* Fe6NiPd5 (space group Immm), (010) surface: ML-RPBE oxygen adsorption energy calculated with the RPBE functional -0.1 eV
* monoclinic SrAl4O7 (space group #15), (100) surface plane: an ML model of the study of adsorption in HSE06+D4 (starting from r2SCAN's structures) ΔE_H* (HSE06+D4) 1.4 eV
* GdScCu6 (space group P-62c), (10-12) surface: an ML model of the study of adsorption in HSE06 (starting from r2SCAN+rVV10's structures) E_ads of CO (HSE06) -1.5 eV
* Sb5NiPd10Te7 (space group Cm), (10-1) surface: ML-r²SCAN E_ads(C) from r2SCAN 4.2 eV
* tetragonal PdAu2 (space group #139), (001) surface plane: an ML model of the study of adsorption in HSE06+D4 (starting from r2SCAN's structures) ΔE_H* (HSE06+D4) -0.1 eV
* monoclinic WP2 (space group #12), (20-1) surface plane: ML-r²SCAN E_ads(Cl) from r2SCAN -0.7 eV
* tetragonal Sn4RhZnGa10 (space group #123), (221) surface plane: ML-RPBE hydrogen adsorption energy calculated with the RPBE functional 0.2 eV
* tetragonal Ir7Pt4Te (space group #139), (001) surface plane: ML-r²SCAN E_ads(H) from r2SCAN -0.2 eV
* Hf3HgN (space group Cmcm), (023) surface: ML-BEEF-vdW, on RPBE's structures ΔE_OH* (BEEF-vdW) -2.3 eV
* tetragonal Sc5GaP (space group #123), (100) surface plane: ML-RPBE hydrogen adsorption energy calculated with the RPBE functional -1.0 eV
* rhombohedral Ti5B8C (space group #166), (01-12) surface plane: an ML model of the study of adsorption in HSE06 (starting from r2SCAN's structures) H adsorption energy (HSE06) -1.1 eV
* hexagonal Y2Pd12As7 (space group #174), (10-10) surface plane: an ML model of the study of adsorption in HSE06+D4 (starting from r2SCAN's structures) CO adsorption energy (HSE06+D4) -1.4 eV